Estimates for ideal, clean interfaces

ML-estimated r2SCAN+rVV10 predicts that the fcc Pb(111)/cubic Cu₃Au(111) interface has a W_sep of 1.8 J m-2. ML-estimated r2SCAN+rVV10 predicts that the cubic CdSe(110)/hexagonal ZnO(10-10) interface has a W_sep of 0.7 J m-2. ML-estimated r2SCAN+rVV10 predicts that the AlB2-type YSi₂(10-11)/tetragonal MoO₂(101) interface has a W_sep of 1.7 J m-2. ML-estimated r2SCAN+rVV10 predicts that Sb(0001) on N-ended MoN(11−20) (δ-MoN structure) (remark: this method has passed no lab check, and failed one on pairs that react) has a W_sep of 0.4 J m-2.